Values estimated by a neural network for materials that may not exist.

ML-r2SCAN gives Sn2InPdBa (space group I4mm, No. 107) a least unscreened plasma energy over polarisations of 3.91 eV.

ML-r2SCAN predicts that RhNi2In5 (space group I4/mmm) has a least unscreened plasma energy over polarisations of 5.26 eV.

ML-r2SCAN predicts that Ga4In3LaSr2 (space group P-4m2, No. 115) has a least unscreened plasma energy over polarisations of 1.74 eV.

ML-r2SCAN predicts that Mg2GaMn16 (space group R3m) has a least unscreened plasma energy over polarisations of 1.23 eV.

ML-r2SCAN predicts that Co3KNi4Hf2 (space group P-4m2, No. 115) has a least unscreened plasma energy over polarisations of 1.49 eV.

ML-r2SCAN gives Ir12Ti3Mg (space group P4/mmm, No. 123) a least unscreened plasma energy over polarisations of 4.58 eV.

ML-r2SCAN predicts that Co3U2Ge (space group P6_3/mmc, No. 194) has a least unscreened plasma energy over polarisations of 2.26 eV.

ML-r2SCAN predicts that Ir2La3Ba3C8 (space group C2/m, No. 12) has a least unscreened plasma energy over polarisations of 1.50 eV.

ML-r2SCAN gives Y5Th6Ga9Ni6Au3 (space group P-3m1) a least unscreened plasma energy over polarisations of 1.74 eV.

ML-r2SCAN gives HfWTaTi (space group P4mm, No. 99) a least unscreened plasma energy over polarisations of 4.15 eV.

ML-r²SCAN+rVV10 predicts that Ni2La6SiSe3 (space group C2/m, No. 12) has a least unscreened plasma energy over polarisations of 1.44 eV.

ML-r2SCAN predicts that La4AuPd2 (space group C2/m) has a least unscreened plasma energy over polarisations of 2.45 eV.

ML-r2SCAN predicts that Sc3Ge2 (space group P2/c, No. 13) has a least unscreened plasma energy over polarisations of 1.48 eV.

ML-r2SCAN predicts that ZnAgBa (space group Pnma, No. 62) has a least unscreened plasma energy over polarisations of 2.93 eV.

ML-r²SCAN+rVV10 predicts that La8Sb3Te4H (space group C2/m) has a least unscreened plasma energy over polarisations of 2.23 eV.

ML-r2SCAN predicts that SrLa2Ti3SiC3 (space group P4/mmm) has a least unscreened plasma energy over polarisations of 1.28 eV.

ML-r2SCAN predicts that Pt2FeZn3 (space group P4/mmm, No. 123) has a least unscreened plasma energy over polarisations of 4.51 eV.

ML-r2SCAN gives FePd5Se (space group P4/mmm) a least unscreened plasma energy over polarisations of 2.41 eV.

ML-r2SCAN predicts that PdY3Si2 (space group Pnma, No. 62) has a least unscreened plasma energy over polarisations of 1.13 eV.

ML-r2SCAN predicts that Rh3Zn4Al6Mn6 (space group Cmmm, No. 65) has a least unscreened plasma energy over polarisations of 2.45 eV.

ML-r2SCAN gives Ag2In8MgTb (space group P3, No. 143) a least unscreened plasma energy over polarisations of 4.41 eV.

ML-r2SCAN gives Ta2TiEr2Si4 (space group Pnma, No. 62) a least unscreened plasma energy over polarisations of 1.75 eV.

ML-r2SCAN gives Ti6ZnAl (space group P4/mmm) a least unscreened plasma energy over polarisations of 2.47 eV.

ML-r2SCAN predicts that Pt4Ga18Zn3Sr4 (space group Cmm2, No. 35) has a least unscreened plasma energy over polarisations of 2.61 eV.